Estimates, from a fitted model

Table. ML-estimated E_g [electron volts].
Zr0.98Fe0.02S2 | 1.81
Rb₂La₄SiSO₁₂ | 5.46
PbAsO₂I (I4/mmm) | 2.67
SmH2BrO5 | 4.74
CsDyCdS₃ | 3.20
LiNbS₁.₉₅O₀.₀₅ | 1.33
GaTa₄O₈ | 0.44
Cs₄NiSe₃.₈₄Ru₀.₁₆HO₀.₅ | 1.23
NdSiSe3 | 1.96
AgIn0.56Lu0.44Te2 | 0.97
SnS₀.₃₂Se₀.₆₈ | 0.93
Mg₀.₉₇Ni₀.₀₃S | 4.35
Yb₀.₉Tb₀.₁Cd₂Sb₂ | 0.38
La3W(BrO2)3 | 3.58
Ca3F3BiO3 (C2/m) | 3.92
MgF1.5H0.5 | 8.63
Mg₀.₀₄₆Ba₀.₁₅₄Ni₀.₂Co₀.₂Cu₀.₂Zn₀.₂O | 1.68
BaRb2GeS4 | 3.70
Cu1.4Ag0.6GeTe3 | 0.30
HfCu4Se4 | 1.47
Si₀.₈Ge₀.₂O₂ (P3₂21) | 7.67
Li₁.₅Cs₀.₅SrGeS₄ (I4̄2m) | 3.71
RbMg₀.₉Be₀.₁P | 1.85
Sn₆Eu(ClF₆)₂ | 3.31
TlFe₀.₉₉Cr₀.₀₁Se₂ (R3̄m) | 0.58
CdBrAuSe₂ | 1.90
CsSb₅S₈ | 1.76
H₉PtI₂N₃O₅ | 2.37
LiTaWO₆ | 3.69
Ba₇(SnO₃)₅ | 2.80
RbGaTe₂ | 1.70
PbSe₀.₉₆S₀.₀₄ | 0.23